Estimates, from a fitted model

# ML-estimated forbidden gap [eV]; ML-estimated formation enthalpy [eV/atom]; ML-estimated thermal conductivity [W/mK]; ML-estimated Debye temperature [kelvin]; ML-estimated highest optical mode frequency [cm⁻¹]
Ga2Ni0.85Mg0.15O4 | 3.95 -2.08 5.6 560 755
Zn12Ge17(B4O29)2 | 4.86 -2.09 2.99 480 1164
Co1.9PbRh0.1Se4 | 0.24 -0.38 1.15 230 276
NaPrW2O6 | 0.98 -2.52 4.63 400 780
GaCdO2 | 2.43 -1.71 8.4 340 640
K2Cu(ZrO3)2 | 2.56 -2.76 2.84 440 748
Na2Al2SiS6 (space group Fdd2) | 4.07 -1.31 1.48 300 593
La4Y11Se22 | 1.63 -2.17 1.18 250 231